compound; symmetry; system; functional; remark; result
V4Cu6Pd15Pt11; C2/m; -; ML-DFT (r2SCAN); -; free-carrier plasma frequency 2.78 eV
HfTe3 (001) deposited on Rb2O (111); -; -; ML-r2SCAN+rVV10; this method failed a lab check; interfacial work of separation 0.51 J/m2
TiSb2 (112)/BaGeO3 (001); -; -; ML-r2SCAN+rVV10 with HSE06 band edges; this method failed a lab check; n-SBH 0.85 eV
TlAuS2O8; R-3, no. 148; -; ML-DFT (r2SCAN); -; predicted band gap 2.01 eV
GdCsTe3Se; P-1, no. 2; -; ML-r2SCAN+rVV10; -; hole effective mass 0.86 m_0
Tl2Ni2(SO4)3; P213; -; ML-hybrid DFT (HSE06); -; optical permittivity ε_opt 3.07
RhIr3Tm2La12Se6; Amm2, no. 38; -; ML-DFT (r2SCAN); -; bulk resistivity at room temperature 134 micro-ohm cm
AgInTe2 (001) deposited on SiO2 (001) (I-42d); -; -; ML-r2SCAN+rVV10; this method failed a lab check; interfacial work of separation 1.26 J/m2
BiYCs3Sb; Pccm, no. 49; -; ML-hybrid DFT (HSE06); -; optical permittivity ε_opt 5.79
Ba3YSi8; R32; (11-20) surface; ML-DFT (r2SCAN); -; surface energy 0.70 J/m2
Ta2ThBaP2; P-3m1, no. 164; (01-12) surface; ML-RPBE; -; adsorption energy of atomic nitrogen at the GGA-RPBE level -2.06 eV
Sn (100)/Zr-terminated orthorhombic perovskite-type SrZrO3 (010); -; -; ML-r2SCAN+rVV10; this method failed a lab check; interfacial work of separation 0.67 J/m2
double perovskite ScCa2SbO6; -; -; ML-hybrid DFT (HSE06); -; optical permittivity ε_opt 3.70
FeMn4Nb5; P4/mmm, no. 123; (212) surface; ML-DFT (r2SCAN); -; vacuum work function 3.90 eV
ZnCaSbF; P4/nmm, no. 129; -; ML-hybrid DFT (HSE06); -; optical permittivity ε_opt 8.1
Sn2Cu3; Pnma, no. 62; (101) surface; ML-DFT (r2SCAN); -; vacuum work function 4.48 eV